# Approximate values from a learned model for known or invented materials

## GaP/In₀.₄₃₇₅Ga₀.₅₆₂₅As₀.₅P₀.₅ heterostructure on a (001) Si substrate
ML-HSE06 + spin-orbit coupling results
remark: this method failed a lab check
electron barrier from the first layer into the second: -0.1 eV

## GaRu₇Zr₆(41-50) surface in R-3, rhombohedral
ML-DFT-r2SCAN results
surface energy: 2.5 J/m2

## BaSi₃C₁₂N₃H in P-6, hexagonal
ML-DFT-r2SCAN results
predicted band gap: 0.0 eV

## cubic Ca₃SnO(100) covered by cubic CdS(100)
ML-r²SCAN+rVV10 with HSE06 band edges results
valence offset (film less substrate): -2.7 eV